Q: What does ML-DFT (r2SCAN) give for a Sb contact on AlN(000-1)?
A: The interfacial energy per unit area (γ_int) is 1.94 J/m².

Task: estimate the ML-DFT (r2SCAN) result for a Ni3B contact on SiGe(100).
Answer: interfacial energy per unit area (γ_int) 0.38 J/m²

Q: What does ML-DFT (r2SCAN) give for a Ru2B3 contact on InGaP2(110)?
A: The interfacial energy per unit area (γ_int) is 1.11 J/m².

Task: estimate the ML-DFT (r2SCAN) result for a HfPt3 contact on Cd2SeTe(110).
Answer: interfacial energy per unit area (γ_int) 1.22 J/m²

Task: estimate the ML-DFT (r2SCAN) result for an Ir contact on 3C-SiC(100).
Answer: interfacial energy per unit area (γ_int) 1.08 J/m²

Task: estimate the ML-DFT (r2SCAN) result for an YIr contact on InAs(100).
Answer: interfacial energy per unit area (γ_int) -0.33 J/m²

Q: What does ML-DFT (r2SCAN) give for YAu on AlGaSb2(001)?
A: The interfacial energy per unit area (γ_int) is -0.12 J/m².

Task: estimate the ML-DFT (r2SCAN) result for Ti3AlC2 on AlGaN2(000-1).
Answer: interfacial energy per unit area (γ_int) -2.42 J/m²

Task: estimate the ML-DFT (r2SCAN) result for a TiN contact on ZnSe(001).
Answer: interfacial energy per unit area (γ_int) 1.28 J/m²

Q: What does ML-DFT (r2SCAN) give for YRh5 on ZnS(110)?
A: The interfacial energy per unit area (γ_int) is -0.39 J/m².

Task: estimate the ML-DFT (r2SCAN) result for LaIr5 on InP(001).
Answer: interfacial energy per unit area (γ_int) -0.88 J/m²

Q: What does ML-DFT (r2SCAN) give for a ZrRu contact on ZnO(0001)?
A: The interfacial energy per unit area (γ_int) is -1.57 J/m².

Q: What does ML-DFT (r2SCAN) give for a PtTe2 contact on β-Ga2O3(-201)?
A: The interfacial energy per unit area (γ_int) is 1.23 J/m².

Task: estimate the ML-DFT (r2SCAN) result for a CoSi2 contact on AlAs(001).
Answer: interfacial energy per unit area (γ_int) 1.65 J/m²

Q: What does ML-DFT (r2SCAN) give for HfPd3 on 3C-SiC(110)?
A: The interfacial energy per unit area (γ_int) is 2.28 J/m².

Q: What does ML-DFT (r2SCAN) give for a Lu5Si3 contact on H-terminated diamond(110)?
A: The interfacial energy per unit area (γ_int) is 0.61 J/m².